bilayer OsTe3 was studied in ML-r²SCAN+rVV10 (remark: this method failed a lab check), where its work of separation equals 0.543 J/m².
a bilayer of Sn₂Bi₂Te₅ was studied in ML-r²SCAN+rVV10 (remark: this method failed a lab check), where its work of separation equals 0.319 J/m².
Within ML-r²SCAN+rVV10, a bilayer of Nb₂SiTe₄ (remark: this method failed a lab check) is found to have a work of separation of 0.327 J/m².
a bilayer of VCl₃ was studied in ML-r²SCAN+rVV10 (remark: this method failed a lab check), where its work of separation equals 0.199 J/m².
Within ML-r²SCAN+rVV10, a bilayer of CoCl₂ (remark: this method failed a lab check) is found to have a work of separation of 0.207 J/m².
two-layer 1T-Nb₂NS₂ was studied in ML-r²SCAN+rVV10 (remark: this method failed a lab check), where its work of separation equals 0.369 J/m².
Within ML-r²SCAN+rVV10, a bilayer of BiBr₃ (remark: this method failed a lab check) is found to have a work of separation of 0.179 J/m².
Within ML-r²SCAN+rVV10, bilayer TlTe (remark: this method failed a lab check) is found to have a work of separation of 0.361 J/m².
a bilayer of PbO was studied in ML-r²SCAN+rVV10 (remark: this method failed a lab check), where its work of separation equals 0.352 J/m².
a bilayer of LuSeI was studied in ML-r²SCAN+rVV10 (remark: this method failed a lab check), where its work of separation equals 0.223 J/m².
a bilayer of ScBr₂ was studied in ML-r²SCAN+rVV10 (remark: this method failed a lab check), where its work of separation equals 0.199 J/m².
Within ML-r²SCAN+rVV10, a bilayer of TeO₂ (remark: this method failed a lab check) is found to have a work of separation of 0.448 J/m².
Within ML-r²SCAN+rVV10, a bilayer of PtSe₃ (remark: this method failed a lab check) is found to have a work of separation of 0.353 J/m².
Within ML-r²SCAN+rVV10, a bilayer of SiCl (remark: this method failed a lab check) is found to have a work of separation of 0.169 J/m².
a bilayer of Bi₃Te₄ was studied in ML-r²SCAN+rVV10 (remark: this method failed a lab check), where its work of separation equals 0.332 J/m².
a bilayer of CuBiP₂S₆ was studied in ML-r²SCAN+rVV10 (remark: this method failed a lab check), where its work of separation equals 0.266 J/m².
Within ML-r²SCAN+rVV10, bilayer VPS4 (remark: this method failed a lab check) is found to have a work of separation of 0.246 J/m².
Within ML-r²SCAN+rVV10, two-layer In₂Si₂O₅(OH)₄ (bulk space group 1) (remark: this method failed a lab check) is found to have a work of separation of 0.426 J/m².
bilayer HfZrSe4 was studied in ML-r²SCAN+rVV10 (remark: this method failed a lab check), where its work of separation equals 0.285 J/m².
Within ML-r²SCAN+rVV10, a bilayer of Zr₅P₂S₄ (remark: this method failed a lab check) is found to have a work of separation of 0.374 J/m².
Within ML-r²SCAN+rVV10, a bilayer of SnSb₂Te₄ (remark: this method failed a lab check) is found to have a work of separation of 0.326 J/m².
a bilayer of SiP₂S₆ was studied in ML-r²SCAN+rVV10 (remark: this method failed a lab check), where its work of separation equals 0.259 J/m².
a bilayer of AgBiAs₂S₆ was studied in ML-r²SCAN+rVV10 (remark: this method failed a lab check), where its work of separation equals 0.310 J/m².
a bilayer of NbS₂Br₂ was studied in ML-r²SCAN+rVV10 (remark: this method failed a lab check), where its work of separation equals 0.224 J/m².
a bilayer of CrOCl was studied in ML-r²SCAN+rVV10 (remark: this method failed a lab check), where its work of separation equals 0.238 J/m².
Within ML-r²SCAN+rVV10, bilayer CaP2S6 (remark: this method failed a lab check) is found to have a work of separation of 0.213 J/m².
bilayer Sb2Se3 was studied in ML-r²SCAN+rVV10 (remark: this method failed a lab check), where its work of separation equals 0.302 J/m².
Within ML-r²SCAN+rVV10, a bilayer of Ag₃TeO₃(OH) (remark: this method failed a lab check) is found to have a work of separation of 0.450 J/m².
Within ML-r²SCAN+rVV10, a bilayer of CoSe (remark: this method failed a lab check) is found to have a work of separation of 0.380 J/m².
a bilayer of Ta₂LiS₄ was studied in ML-r²SCAN+rVV10 (remark: this method failed a lab check), where its work of separation equals 0.391 J/m².
a bilayer of V₂AgS₄ was studied in ML-r²SCAN+rVV10 (remark: this method failed a lab check), where its work of separation equals 0.438 J/m².
bilayer NbPd2Te3 was studied in ML-r²SCAN+rVV10 (remark: this method failed a lab check), where its work of separation equals 0.378 J/m².